Estimates for ideal, clean interfaces

estimated r2SCAN+rVV10 gives Pnnm PtGe2(010) on Im-3m Ta(100) an interface separation energy of 3.77 J/m².
estimated r2SCAN+rVV10 gives the hexagonal ruthenium (10-10)/hexagonal vanadium aluminum carbide (0001) interface an interface separation energy of 6 J/m².
estimated r2SCAN+rVV10 predicts that P4/nmm Ta2Se(001) on Fm-3m Ag(111) has an interface separation energy of 0.87 J/m².
estimated r2SCAN+rVV10 gives the cubic cobalt disilicide (111)/tetragonal magnesium silicon arsenide (110) interface (remark: this method failed a lab check: work of separation) an interface separation energy of 1.51 J/m².
estimated r2SCAN+rVV10 gives P4/mbm RbAlF4(100) on Fdd2 Sr3As4(010) an interface separation energy of 0.48 J/m².
estimated r2SCAN+rVV10 gives iridium (001) on CuAl2-type ditantalum boride (101) (remark: this method has passed no lab check, and failed one on pairs that react) a work of interfacial separation per unit area of 6.16 J/m².
estimated r2SCAN+rVV10 gives I4/mmm In(110) on Pnma NiSi(001) an interface separation energy of 1.85 J/m².
estimated r2SCAN+rVV10 gives the gallium selenide (0001) (P63/mmc)/rhombohedral RbLaS2 (0001) interface an interface separation energy of 0.14 J/m².
estimated r2SCAN+rVV10 predicts that P213 RhSi(100) on I4/mmm TiAl3(112) has an interface separation energy of 2.87 J/m².
estimated r2SCAN+rVV10 gives the hexagonal Ta5N6 (0001)/cubic potassium selenide (111) interface (remark: this method failed a lab check: work of separation) an interface separation energy of 1.88 J/m².
estimated r2SCAN+rVV10 gives Ag(001) on HfO2(101) (tetragonal zirconia structure) (remark: this method failed a lab check: a work of adhesion's change between two substrates) a work of interfacial separation per unit area of 0.76 J/m².
estimated r2SCAN+rVV10 gives the monoclinic vanadium pentoxide (001)/rhombohedral Sb2Te2Se (0001) interface an interface separation energy of 0.31 J/m².